ML-r2SCAN gives hexagonal ScSeB4 in P6/mmm a resistivity times mean free path of 19 ×10⁻¹⁶ Ω m².
ML-r²SCAN shifted to the HSE06 gap predicts that K2Rb4TlGaF12 in P-1 has an onset of direct absorption at 10 per μm of 6.6 eV.
ML-r²SCAN+rVV10 predicts that Na2TeI4 in I4/m has a predicted least direct gap with spin-orbit coupling of 1.9 eV.
ML-r2SCAN predicts that monoclinic Sc2In7Ge3N13 in Cm has a largest longitudinal g of 43 mV m/N.
ML-r2SCAN predicts that monoclinic MnFe2Sn3Pd3Rh3 in Pm has a wavelength (dip in reflectance) of 527 nm.
ML-r²SCAN+rVV10 with HSE06 band edges gives AlInAs2(100) [zincblende (110)] on a CuGaS2(110) substrate a conduction offset (film less substrate) of -0.3 eV.
ML-r2SCAN gives trigonal Pd4Au3Bi2 in P-3m1 a resistivity times mean free path of 14 ×10⁻¹⁶ Ω m².
ML-r2SCAN predicts that hexagonal ScPtGa3 in P63/mmc has a reflectance (650 nm) of 55 %.
ML-r2SCAN predicts that orthorhombic NNiB in Pnma has a resistivity times mean free path along worst axis of 112 ×10⁻¹⁶ Ω m².
ML-r²SCAN+rVV10 gives monoclinic B13H17FO in P21 a distance to the next valence band of 0.00 eV.
ML-r²SCAN+rVV10 predicts that Ru(0001)/sinoite-structured Si2N2O(110) (remark: this method failed a lab check) has a contact angle of 109 degrees.
ML-r2SCAN predicts that a neutral vacant N site in tetragonal KFe4N4 in I4/m has a change of the net moment by a vacancy of 0.66 μB.